Rough figures, taken from calculations and perturbed at random

formula  symmetry  system  theory  remark  result
Si  Fd-3m  Sb migration by the interstitial mechanism, diamond-cubic, charge +1  approximate HSE06  In r2SCAN a form with the displaced host atom further from the guest, or the host further rearranged, lies up to 0.3 eV below the lowest compact form  energy barrier for three-dimensional migration 0.71 eV
monoclinic HfO₂  P2₁/c  Ta atom occupying a Hf lattice site next to a Ba atom occupying a Hf lattice site  approximate HSE06  the host may rearrange around Ba_Hf–Ta_Hf(+2); a lower state of Ba_Hf–Ta_Hf(+2) may be missing; the host may rearrange around Ba_Hf(+1); a lower state of Ba_Hf(+1) may be missing  complex binding energy for Fermi level at the host's own trapped hole's level (energy released on pairing) 0 eV
monoclinic ZrO₂  P2₁/c  Si atom occupying a Zr lattice site next to a Mg atom occupying a Zr lattice site  approximate HSE06  the host may rearrange around Mg_Zr–Si_Zr(+1); a lower state of Mg_Zr–Si_Zr(+1) may be missing; the host may rearrange around Mg_Zr–Si_Zr(0)  donor level (+1/0) above E_v 0.74 eV
β-Si₃N₄  P6₃/m  O interstitial next to a Si vacancy  approximate HSE06  v_Si–O_i(-2) can rearrange into a lower defect; v_Si–O_i can rearrange into a lower defect  triple acceptor level (-2/-3) below E_c 3.05 eV
β-Ga₂O₃  C2/m  H interstitial next to a C atom occupying an O lattice site  approximate HSE06  -  complex binding energy for C(O)[0] + Hᵢ[+1] -> (C(O)-Hᵢ)[+1] (energy released on pairing) 0.15 eV
α-Al2O3  R-3c  F on O's site next to Ti on Al's site  approximate HSE06  -  complex binding energy for F(O)[+1] + Ti(Al)[-1] -> (F(O)-Ti(Al))[0] (energy released on pairing) 0.48 eV
α-quartz SiO₂  P3₂21  P atom occupying a Si lattice site next to an As atom occupying a Si lattice site  approximate HSE06  -  complex binding energy for As(Si)[+1] + P(Si)[+1] -> (As(Si)-P(Si))[+2] (energy released on pairing) -1.07 eV
ordered Hf₀.₅Zr₀.₅O₂  Pc  Mg atom occupying a Hf lattice site next to a F atom occupying an O lattice site, an ordered alloy  approximate HSE06  the host may rearrange around Mg_Hf(0)  complex binding energy for neutral pair from neutral constituents (energy released on pairing) 4.61 eV
InGaZnO₄  P2/m  N atom occupying an O lattice site next to an Al atom occupying a Ga lattice site, an ordered alloy  approximate HSE06  Al_Ga–N_O(+5) may not be converged; N_O(+5) may not be converged  complex binding energy for Al(Ga)[0] + N(O)[+5] -> (Al(Ga)-N(O))[+5] (energy released on pairing) -0.21 eV
hexagonal BN  P6₃/mmc  interstitial Cr (Crᵢ) diffusion, q = 0  approximate HSE06  At the highest saddle the closed shell isn't the lowest electronic state; If the spin changes on the way, to 4 unpaired electrons, the barrier in r2SCAN could be as low as 0.35 eV; If the spin changes on the way, to 4 unpaired electrons, the barrier in HSE06 could be as low as 0.19 eV; If the spin changes on the way, to 2 unpaired electrons, the barrier in r2SCAN in the smaller cell could be as low as 1.31 eV  migration energy for two-dimensional diffusion in the (0 0 1) plane 2.61 eV
4H-SiC  -  O interstitial next to a Ge atom occupying a Si lattice site  approximate HSE06  -  complex binding energy for neutral pair from neutral constituents (energy released on pairing) -0.44 eV
zinc-blende GaAs  F4̄3m  interstitial Hf (Hfᵢ) diffusion, q = +1, unpaired electrons: 3  approximate HSE06  The search reached its limit of time before it had tried every likely hop, so a lower path is likelier than usual; If the spin changes on the way, to 1 unpaired electrons, the barrier in r2SCAN could be as low as 0.88 eV  energy barrier for three-dimensional migration 2.1 eV
c-In₂O₃  -  N atom occupying an O lattice site next to a C atom occupying an O lattice site  approximate HSE06  C_O–N_O(+5) may not be converged; C_O(+6) may not be converged; N_O(+5) may not be converged  complex binding energy for Fermi level at the host's own trapped hole's level (energy released on pairing) -2.72 eV
2H-AlN  -  Y atom occupying an Al lattice site next to a C atom occupying a N lattice site  approximate HSE06  C_N–Y_Al(+4) may not be converged  transition level (+4/+3) above E_v 0.19 eV
periclase (MgO)  -  Mg vacancy next to a Na atom occupying a Mg lattice site  approximate HSE06  -  complex binding energy for Na(Mg)[-1] + V(Mg)[-2] -> (Na(Mg)-V(Mg))[-3] (energy released on pairing) -1.04 eV